Approximate values from a learned model (not first-principles results)

Calculations on the body-centered cubic W(110)/FeS₂(100) contact with ML-r2SCAN+rVV10 with HSE06 band edges (remark: this method failed a lab check) yield a Schottky barrier Φn of 0.39 eV.

Calculations on SnBi₃SbTe₇ (P1̄, #2) with ML-r2SCAN+rVV10 yield an electron effective mass m* of 0.208 m₀.

Calculations on a neutral Fe vacancy in MnFe3AgAl3 (R-3m) (Fe-rich) with ML-r²SCAN yield a defect formation enthalpy ΔHf of 0.60 eV.

With an ML model of the study of adsorption in HSE06+D4 (starting from r2SCAN's structures), we obtain for the (310) surface plane of strontium stannate (Pm3̄m, #221) an adsorption energy ΔE_H calculated with HSE06+D4 of -0.83 eV.

Calculations on Sc3Ir4Zn (Im-3m) with ML-r²SCAN yield a bare plasma frequency ωpl of 5.25 eV.

With ML-HSE, we obtain for V_Se in spinel zinc aluminum selenide (remark: further charges may be stable) a transition level ε(0/−) measured from the VBM of 2.37 eV.

With ML-r2SCAN+rVV10 with HSE06 band edges, we obtain for the Ti₂AlC(0001)/FeGa₃(111) contact (remark: this method failed a lab check) a Schottky barrier Φn of 0.32 eV.

Calculations on the (211) surface plane of CaAl₄Si₂ (P4₂/mnm, #136) with ML-RPBE yield a ΔE_H (RPBE) of -0.20 eV.

Calculations on the interface between Mg₂Er and diamond(111) with ML-r2SCAN with HSE06 band edges (remark: this method failed a lab check; 4f levels left out) yield a Schottky barrier Φn of 4.19 eV.

With ML-r2SCAN with HSE06 band edges, we obtain for La on Ca's site in CaAlSiH (P3m1) (remark: further charges may be stable) a transition level ε(+/0) measured from the VBM of 1.04 eV.

Calculations on a vanadium-on-Gd antisite in gadolinium vanadate (P2/c, #13) with ML-DD-RSH-CAM (remark: further charges may be stable) yield a transition level ε(+/0) measured from the VBM of 2.09 eV.

Calculations on a-Zr₆₈Co₂₄Al₈ with ML-r²SCAN (remark: a learned potential made the glass) yield a material density of 6.74 g/cm3.

With ML-r²SCAN, we obtain for KDyP4O12 (R3c) an electron effective mass m* of 0.54 m₀.

Calculations on tin selenide (Pbcm, #57) with ML-r2SCAN+rVV10 yield an electron effective mass m* of 0.243 m₀.

With ML-r2SCAN+rVV10, we obtain for YbHg(100) on top of hexagonal BN(0001) (remark: this method failed a lab check) a work of separation of 0.40 J/m^2.

With ML-r²SCAN, we obtain for calcium plumbate (Pbam, #55) a static k value of 13.9.

Calculations on Ca₂Mg₃H₁₀ (C2/m, #12) with ML-r²SCAN yield a static k value of 12.3.

Calculations on Dy₈ZnGa₇Hg₈ (R3̄m, #166) with ML-r²SCAN yield a formation energy from the elements of -0.55 eV per atom.

With ML-r2SCAN+rVV10 with HSE06 band edges, we obtain for V(110) bonded to bixbyite-type In₂O₃(110) a Schottky barrier Φn of -0.62 eV.

With ML-HSE, we obtain for Ga(NAg₃)F₃ (Aem2, #39) an electronic contribution to the dielectric constant of 4.09.

With ML-r2SCAN+D3, we obtain for amorphous As35Ge21Si9Sb35 (remark: a learned potential made the glass) a predicted Eg excluding tail states of 1.16 eV.

Calculations on the Ni₃N(101̄1)/Si₂N₂O(110) contact with ML-r2SCAN+rVV10 with HSE06 band edges (remark: this method failed a lab check) yield a Schottky barrier Φn of 4.19 eV.

Calculations on Ag₂H₂C₇S₃O₃ (P1, #1) with ML-r2SCAN+rVV10 yield a predicted band gap of 1.72 eV.

Calculations on the (110) surface plane of ordered GaSi₀.₅Sn₀.₅Ge₂ (I4̄2d, #122) with ML-GGA-PBEsol yield a work function of 4.69 eV.

Calculations on Fm-3m Fe3Si(110) on Ia-3 Mg3P2(110) with ML-r2SCAN+rVV10 with HSE06 band edges (remark: this method failed a lab check) yield a Schottky barrier Φn of 0.22 eV.

Calculations on Be₁₀Si₃O₁₆ (C2, #5) (evaluated at temperature T = 300 K) with ML-r²SCAN yield a lattice contribution to thermal conductivity in the isotopically pure limit of 65 W/m-K.

With ML-r2SCAN+rVV10, we obtain for the (100) surface plane of CuAuS₄ (P2₁/m, #11) an ionisation energy of 5.13 eV.

Calculations on In0.5Al0.5P/AlAs0.3125Sb0.6875 on InP(001) with ML-HSE06+SOC (remark: this method failed a lab check) yield an Ev(In₀.₅Al₀.₅P) - Ev(AlAs₀.₃₁₂₅Sb₀.₆₈₇₅) of -0.78 eV.

Calculations on the (0001) surface of Fe7Mo (R-3m) with ML-r²SCAN yield an E_surf of 2.59 J/m^2.

With ML-r2SCAN+rVV10, we obtain for bilayer SrCl₂O₄ (remark: this method failed a lab check) a work of separation of 0.317 J/m^2.

With ML-r²SCAN, we obtain for PaSc2C2 (P-3m1) a bulk modulus B0 of 109 GPa.

With ML-r²SCAN, we obtain for the (111) surface plane of Be₃SbAsS₈ (P4̄n2, #118) an E_surf of 0.30 J/m^2.